Machine-learning estimates for materials that may not exist:

With ML-r²SCAN, we obtain for LaTiZn2Ga2 [P-3m1] a shear elastic modulus of 63 GPa.
With ML-r2SCAN+rVV10 with HSE06 band edges, we obtain for Pnma LaRhO3(001)/Pnma CaSnO3(010) a valence-band offset (film minus the substrate) of 1.82 eV.
With ML-r2SCAN with HSE06 band edges, we obtain for Cr on Zn's site in Zn3Mo2O9 [P21/m] (in the growth that favours it most) (remark: further charges may be stable) a formation energy for EF in the middle of the band gap of 0.47 eV.
With ML-r²SCAN, we obtain for an amorphous SiO2/HfO2 stack with an oxide layer whose cations are 75% praseodymium and 25% beryllium (remark: a learned potential made the glass; this method failed a lab check; the HfO2 is largely crystalline) a threshold voltage shift of -0.487 V.